At the ML-r2SCAN+rVV10 level, B4 Hf6 S5 Sn5 (space group Cm) shows a ΔEf of -0.98 eV per atom.
According to ML-HSE06+D3, Mg1 S7 Sb4 (space group P6₃mc) has a ΔEf of -0.43 eV per atom.
At the ML-r²SCAN level, As1 Ta1 (space group P4/nmm) shows a ΔEf of -0.39 eV per atom.
According to ML-r2SCAN+U+rVV10, H12 Mn5 Tl1 (space group C2/m) has a ΔEf of -0.04 eV per atom.
According to ML-r²SCAN, Mg2Ni3Ag3 (space group Pmmm) has a ΔEf of 0.02 eV per atom.
According to ML-r²SCAN, Sb1 Te8 (space group I4/mmm) has a ΔEf of 0.07 eV per atom.
At the ML-r2SCAN+rVV10 level, Al1 Cs1 Po1 (space group Immm) shows a ΔEf of -0.59 eV per atom.
According to ML-r²SCAN, Ga1 Te1 Y1 (space group P6̄2m) has a ΔEf of -1.01 eV per atom.